Machine-learning estimates, not calculations

[ML-predicted HSE06] rutile GeO2, F_O substitutional defect and a single Be atom replacing Ge on neighbouring sites: neutral binding energy = 4.06 eV
[surrogate HSE06] 3C-SiC, magnesium at a silicon site paired with an oxygen interstitial: reaction energy gain for Mg_Si(-2) + O_i(0) → Mg_Si–O_i(-2) = 0.25 eV
[ML-predicted HSE] zinc blende AlAs, vanadium interstitial migration, neutral: migration barrier = 1.49 eV
[surrogate HSE06] germanium, Te replacing a Ge atom beside substitutional C on the Ge sublattice: complex binding energy, C_Ge(0) + Te_Ge(+2) + 2 e⁻ → C_Ge–Te_Ge(0) = 0.42 eV
[surrogate HSE06] w-AlN, Ga_Al-Co_i complex: pair binding energy (Ga_Al(0) + Co_i(0) → Ga_Al–Co_i(0)) = 0.16 eV
[surrogate HSE06] wurtzite GaN (P63mc), single N atom replacing Ga immediately neighbouring substitutional C on the Ga site: pair binding energy at total charge +1 = 1.66 eV
[estimated r2SCAN] TaN (P-6m2), Mg_N–V_N pair, WC-type: kinetic barrier to long-range diffusion = 4.52 eV
[estimated HSE06] hexagonal BN, one Mg atom in place of a host B atom with Ni occupying one B site as its nearest neighbour: binding energy (positive if they attract) (Mg_B(-1) + Ni_B(-2) → Mg_B–Ni_B(-3)) = -0.84 eV
[ML-predicted HSE06] β-Ga2O3 (C2/m), Li-on-Ga substitution immediately neighbouring O at an interstitial site (remark: shallow levels aren't counted): position of the -2/-4 level above the VBM = 4.1 eV
[surrogate HSE06] InGaZnO4 (P2/m), Mg at an In site beside Ca in place of one In atom, an ordered alloy (remark: shallow levels aren't counted): ε(+1/0) measured down from the conduction band edge = 2.72 eV
[surrogate HSE06] theta-Al2O3, C on O's site next to Zn on Al's site (remark: shallow levels aren't counted): +3/+2 level relative to the VBM = 2.37 eV
[ML-estimated HSE06] HfO2 (Pca21), extra H atom between lattice sites in the first coordination shell of Sn at a site normally held by Hf (remark: shallow levels aren't counted): -1/-3 thermodynamic level below the CBM = 1.35 eV
[ML-r2SCAN] BAs (F-43m), vacancy-assisted Ti on B sites (with V_B) with charge 0, zinc-blende: hopping barrier for long-range diffusion = 4.09 eV
[ML-HSE06] sphalerite (ZnS), nearest-neighbour pair of Hf at a site normally held by Zn and one Sb atom in place of a host Zn atom: binding energy for E_F pinned at the valence band's top = -0.68 eV
[surrogate HSE06] rutile SnO2 (P42/mnm), 1NN complex of substitutional Ca on the Sn site with a single Re atom replacing Sn: association energy for Ca_Sn(-2) + Re_Sn(+2) → Ca_Sn–Re_Sn(0) = 2.09 eV
[estimated HSE06] wurtzite ZnO, interstitial Mn in charge state 0: activation energy for migration = 0.59 eV
[ML-estimated r2SCAN] GaSb (F-43m), Ru migration by the interstitial mechanism, zinc-blende, charge +1: long-range migration barrier = 0.76 eV
[ML-HSE06] HfZrO4 (Pc), Ag on Zr's site next to Be on Zr's site, an ordered alloy: stabilization energy of the pair in Ag_Zr(-1) + Be_Zr(+1) → Ag_Zr–Be_Zr(0) = 1.56 eV
[ML-predicted r2SCAN] Y2O3 (Ia-3), vacancy-mediated S_O (V_O partner), q = +2, bixbyite: kinetic barrier to long-range diffusion = 1.9 eV
[ML-estimated HSE06] diamond (C), complex of B on the C site and an extra, interstitial Fe atom (remark: shallow levels aren't counted): transition level for 0/-1 relative to the VBM = 4.83 eV
[surrogate HSE06] CdTe (F-43m), vacancy-assisted Ge on Cd sites (with V_Cd) in charge state 0, zinc-blende: energy barrier for diffusion (excluding formation) = 1.81 eV
[ML-HSE06] zinc-blende InP, 1NN complex of substitutional P on the In site with an extra Be atom between lattice sites (remark: shallow levels aren't counted): location of ε(+2/0) above the valence band edge = 1.17 eV
[estimated HSE06] ZnTe (F-43m), Cu on Zn's site next to In on Zn's site: neutral-state association energy = 2.3 eV
[ML-HSE06] SiGe, ordered as zinc blende (the real alloy is random), N replacing a Ge atom paired with a vacancy on the Ge site (remark: shallow levels aren't counted): -1/-2 thermodynamic level (from VBM) = 0.89 eV